# Neural-network predictions for materials that may not exist

interface of InGaP (In fraction 0.1875) with In0.6875Al0.0625Ga0.25As0.75Sb0.25, coherently strained to (001)-oriented In0.3125Ga0.6875As0.9375P0.0625 by ML-HSE06 with spin–orbit coupling (remark: this method failed a lab check) → valence-band edge of In0.1875Ga0.8125P above that of In0.6875Al0.0625Ga0.25As0.75Sb0.25 -0.7 eV
Au2BaGeO4 (011) surface (C2221), from the bulk band edges by ML-HSE06 → E_vac − E_VBM 5.5 eV
Ti15Mo2W3C5 (P4/mnc) by ML-PBEsol → enthalpy of formation -0.4 eV per atom
interface of Ge with Si0.21875Ge0.6875Sn0.09375, coherently strained to (110)-oriented Si by ML-HSE06 with spin–orbit coupling (remark: this method failed a lab check) → conduction-band edge of Si0.21875Ge0.6875Sn0.09375 above that of Ge -0.2 eV
melt-quenched amorphous Si0.61La0.26Y0.13O1.8 by an ML model of a learned potential → mass density 3.8 g/cm^3
CuGaAl2S5 (C2/m), N replacing S (N(S)), in the growth that favours it most by ML-r²SCAN with HSE06 band edges (remark: further charges may be stable) → E_form (E_F at midgap) 1.6 eV
P6H14Cl4O6 (P21/c) by ML-r²SCAN+rVV10 → effective mass of electrons 2.1 m_0
VMg3Ca2P6O24 (Amm2) by ML-PBEsol+U → electronic part of the relative permittivity (ε_el) 3.1